Surrogate-model predictions

| compound | theory | remark | interfacial work of separation [J/m2] |
|---|---|---|---|
| Ir(100) (Fm-3m) on a Cu(111) (Fm-3m) substrate | ML-predicted r2SCAN+rVV10 | - | 4.55 |
| YZn(100) (Pm-3m) on a PtP2(100) (Pa-3) substrate | ML-predicted r2SCAN+rVV10 | this method failed a lab check: work of separation | 3.38 |
| Mo3Ga(111) (Pm-3n) on a KAuO2(001) (Pmmm) substrate | ML-predicted r2SCAN+rVV10 | this method failed a lab check: work of separation | 0.48 |
| P(010) (Cmce) on an InSb(110) (F-43m) substrate | ML-predicted r2SCAN+rVV10 | - | 0.23 |
| Pd16S7(110) (I-43m) on a Cs(110) (Im-3m) substrate | ML-predicted r2SCAN+rVV10 | - | 1.32 |
| Hf5Ge3(10-10) (P63/mcm) on a Zr3Te(100) (I-4) substrate | ML-predicted r2SCAN+rVV10 | - | 3.17 |
| NbP(101) (I41md) on a Hf2N2S(0001) (P-3m1) substrate | ML-predicted r2SCAN+rVV10 | this method failed a lab check: work of separation | 1.6 |
| Sc(0001)/Sr-terminated SrVO3(001) (cubic perovskite type) interface | ML-predicted r2SCAN+rVV10 | this method has passed no lab check, and failed one on pairs that react | 1.98 |